Machine-learning estimates, not calculations

KAuO2(010)/Ba3In2O6(001) stack by ML-predicted r2SCAN+rVV10 -> work per unit area to separate the interface into two free surfaces 0.3 J/m2
film of Sb(0001) on rutile-structured SnO2(100) by ML-predicted r2SCAN+rVV10 (remark: this method failed a lab check: a work of adhesion's change between two substrates) -> reversible work per unit area to separate the interface into two free surfaces 0.46 J/m2